# Learned estimates of DFT results for possibly hypothetical materials

In<sub>6</sub>Ag<sub>6</sub>Ca (space group Immm) was studied in ML-r²SCAN, where its formation energy equals -0.2 eV/atom.
LaAsSe<sub>3</sub> (space group P2<sub>1</sub>/c) was studied in ML-r2SCAN+rVV10, where its formation energy equals -1.2 eV/atom.
Within ML-r2SCAN+rVV10, DyNd<sub>3</sub> (space group P6<sub>3</sub>/mmc) is found to have a formation energy of 0.0 eV/atom.
TlKCl<sub>4</sub> (space group I4<sub>1</sub>/a) was studied in ML-r2SCAN+rVV10, where its formation energy equals -1.4 eV/atom.